Compound & Theory & Remark & Conduction-band offset ΔE$_{c}$ (insulator relative to the semiconductor) [eV] \\
\hline
a-Sn$_{0.8}$Ge$_{0.2}$O$_{2}$/GaN stack & ML-r2SCAN with hybrid band edges & a learned potential made the glass; this method failed a lab check & -1.01 \\
a-Ti$_{0.7}$La$_{0.3}$O$_{1.85}$/4H-SiC stack & ML-r2SCAN with hybrid band edges & a learned potential made the glass; this method failed a lab check & -0.26 \\
a-P$_{0.8}$Y$_{0.2}$O$_{2.3}$/4H-SiC stack & ML-r2SCAN with hybrid band edges & a learned potential made the glass; this method failed a lab check & 4.23 \\
a-Hf$_{0.8}$Ti$_{0.2}$O$_{2}$/GaAs stack & ML-r2SCAN with hybrid band edges & a learned potential made the glass; this method failed a lab check & 1.52 \\
a-Ge$_{0.6}$Ba$_{0.4}$O$_{1.6}$/GaN stack & ML-r2SCAN with hybrid band edges & a learned potential made the glass; this method failed a lab check & 1.29 \\
a-Ba$_{0.7}$Er$_{0.3}$O$_{1.15}$/GaN stack & ML-r2SCAN with hybrid band edges & a learned potential made the glass; this method failed a lab check; 4f levels left out & 1.04 \\
a-SiO$_{1.71}$N$_{0.19}$/GaSb stack & ML-r2SCAN with hybrid band edges & a learned potential made the glass; this method failed a lab check & 3.75 \\
a-Sc$_{0.8}$Ca$_{0.2}$O$_{1.4}$/GaN stack & ML-r2SCAN with hybrid band edges & a learned potential made the glass; this method failed a lab check & 1.75 \\
a-B$_{0.5}$Zr$_{0.5}$O$_{1.07}$N$_{0.46}$/SiGe$_{3}$ stack & ML-r2SCAN with hybrid band edges & a learned potential made the glass; this method failed a lab check & 1.83 \\
a-Zr$_{0.8}$B$_{0.2}$O$_{1.63}$N$_{0.18}$/InGaAs$_{2}$ stack & ML-r2SCAN with hybrid band edges & a learned potential made the glass; this method failed a lab check & 2.29 \\
a-Nb$_{2}$O$_{5}$/3C-SiC stack & ML-r2SCAN with hybrid band edges & a learned potential made the glass; this method failed a lab check & 0.71 \\
a-Nb$_{2}$O$_{5}$/Si stack & ML-r2SCAN with hybrid band edges & a learned potential made the glass; this method failed a lab check & 0.17 \\
a-Nb$_{2}$Ti$_{2}$O$_{9}$/single-layer WSe$_{2}$ stack & ML-r2SCAN with hybrid band edges & a learned potential made the glass; this method failed a lab check & -0.42 \\
a-Sn$_{0.6}$Si$_{0.4}$O$_{1.71}$N$_{0.19}$/Si stack & ML-r2SCAN with hybrid band edges & a learned potential made the glass; this method failed a lab check & -0.18 \\
amorphous Ti0.6Sc0.4O1.8 on GaN & ML-r2SCAN with hybrid band edges & a learned potential made the glass; this method failed a lab check & 0.90 \\
amorphous ErPrO3 on SiGe & ML-r2SCAN with hybrid band edges & a learned potential made the glass; this method failed a lab check; 4f levels left out & 2.03 \\
a-Sc$_{0.6}$Pr$_{0.4}$O$_{1.5}$/Si stack & ML-r2SCAN with hybrid band edges & a learned potential made the glass; this method failed a lab check; 4f levels left out & 1.74 \\
a-Hf$_{0.7}$Sm$_{0.3}$O$_{1.85}$/GaN stack & ML-r2SCAN with hybrid band edges & a learned potential made the glass; this method failed a lab check; 4f levels left out & 1.76 \\
amorphous Ce0.6Ge0.4O2 on Si & ML-r2SCAN with hybrid band edges & a learned potential made the glass; this method failed a lab check & 0.78 \\
a-Ga$_{0.8}$Hf$_{0.2}$O$_{1.37}$N$_{0.15}$/InAlAs$_{2}$ stack & ML-r2SCAN with hybrid band edges & a learned potential made the glass; this method failed a lab check & 0.17 \\
a-Tb$_{0.9}$Pa$_{0.1}$O$_{1.37}$N$_{0.15}$/single-layer WS$_{2}$ stack & ML-r2SCAN with hybrid band edges & a learned potential made the glass; this method failed a lab check; 4f levels left out & 2.84 \\
a-Hf$_{0.6}$Si$_{0.4}$O$_{1.22}$N$_{0.52}$/InAlAs$_{2}$ stack & ML-r2SCAN with hybrid band edges & a learned potential made the glass; this method failed a lab check & 1.74 \\
a-Sr$_{0.6}$Si$_{0.4}$O$_{1.4}$/4H-SiC stack & ML-r2SCAN with hybrid band edges & a learned potential made the glass; this method failed a lab check & 0.97 \\
a-Bi$_{0.6}$Sc$_{0.4}$Se$_{1.5}$/4H-SiC stack & ML-r2SCAN with hybrid band edges & a learned potential made the glass; this method failed a lab check & -0.10 \\
a-AlBN$_{2}$/4H-SiC stack & ML-r2SCAN with hybrid band edges & a learned potential made the glass; this method failed a lab check & 1.05 \\
a-Hf$_{0.9}$B$_{0.1}$O$_{1.19}$N$_{0.51}$/GaN stack & ML-r2SCAN with hybrid band edges & a learned potential made the glass; this method failed a lab check & 1.25 \\
amorphous Al0.5Ga0.5O1.09N0.27 on GaN & ML-r2SCAN with hybrid band edges & a learned potential made the glass; this method failed a lab check & 1.09 \\
a-B$_{0.8}$Mg$_{0.2}$O$_{1.4}$/InGaSb$_{2}$ stack & ML-r2SCAN with hybrid band edges & a learned potential made the glass; this method failed a lab check & 4.48 \\
a-Ge$_{0.7}$As$_{0.3}$O$_{2.15}$/single-layer WSe$_{2}$ stack & ML-r2SCAN with hybrid band edges & a learned potential made the glass; this method failed a lab check & -0.15 \\
amorphous La0.6Si0.4O1.46N0.16 on GaSb & ML-r2SCAN with hybrid band edges & a learned potential made the glass; this method failed a lab check & 2.66 \\
a-Dy$_{0.8}$Mg$_{0.2}$S$_{1.4}$/SiGe stack & ML-r2SCAN with hybrid band edges & a learned potential made the glass; this method failed a lab check; 4f levels left out & 1.33 \\
a-Be$_{0.9}$Ti$_{0.1}$O$_{1.1}$/single-layer MoSe$_{2}$ stack & ML-r2SCAN with hybrid band edges & a learned potential made the glass; this method failed a lab check & 2.25 \\